- a-(MgO)₀.₅₁₄(SiO₂)₀.₃₆₉(Al₂O₃)₀.₁₁₇: ML-hybrid DFT (HSE06) (remark: a learned potential made the glass) predicted gap with tail states 5.23 eV
- a-(TiO₂)₀.₅₈₅(Al₂O₃)₀.₂₂(SiO₂)₀.₁₉₅: ML-DFT (r2SCAN) (remark: a learned potential made the glass) predicted gap with tail states 2.96 eV
- a-Ge₁₈Si₂₅Te₄₂Se₁₅: ML-r²SCAN+D3 (remark: a learned potential made the glass) predicted gap without tail states 1.33 eV
- amorphous Ta54Si30Al9Y7 oxynitride with 24% N: ML-DFT (r2SCAN) (remark: a learned potential made the glass) predicted gap with tail states 2.74 eV
- a-Al₀.₅₇Si₀.₄₃O₁.₀₄₄N₀.₄₄₇: ML-DFT (r2SCAN) (remark: a learned potential made the glass) predicted gap with tail states 3.45 eV
- amorphous Si90Ta6Ti4 oxide: ML-DFT (r2SCAN) (remark: a learned potential made the glass) predicted gap with tail states 4.31 eV
- a-Sb₃Se₄₃S₅₄: ML-r²SCAN+D3 (remark: a learned potential made the glass) predicted gap without tail states 1.90 eV
- a-(Al₂O₃)₀.₂₆₅(Ta₂O₅)₀.₂₃₁(La₂O₃)₀.₂₁₄(SiO₂)₀.₂₉₁: ML-hybrid DFT (HSE06) (remark: a learned potential made the glass) predicted gap with tail states 5.28 eV
- a-(Y₂O₃)₀.₃₆₁(SiO₂)₀.₄₂₂(SrO)₀.₂₁₈: ML-hybrid DFT (HSE06) (remark: a learned potential made the glass) predicted gap with tail states 5.29 eV
- amorphous Si43Sn32Sc25 oxide: ML-DFT (r2SCAN) (remark: a learned potential made the glass) predicted gap with tail states 3.57 eV
- amorphous Sb20Ga5Te75: ML-r²SCAN+D3 (remark: a learned potential made the glass) predicted gap without tail states 0.87 eV
- amorphous La39Sc34S27 oxynitride with 29% N: ML-DFT (r2SCAN) (remark: a learned potential made the glass) predicted gap with tail states 2.90 eV
- amorphous Ga8Ge9S52Se31: ML-r²SCAN+D3 (remark: a learned potential made the glass) predicted gap without tail states 1.72 eV
- amorphous Sb19Si7Se74: ML-r²SCAN+D3 (remark: a learned potential made the glass) predicted gap without tail states 1.26 eV
- a-Ge₁₁Te₈S₈₁: ML-hybrid DFT (HSE06) (remark: a learned potential made the glass) predicted gap without tail states 2.67 eV
- amorphous Si22.3Ta10.5O59.8N7.4: ML-hybrid DFT (HSE06) (remark: a learned potential made the glass) predicted gap with tail states 3.95 eV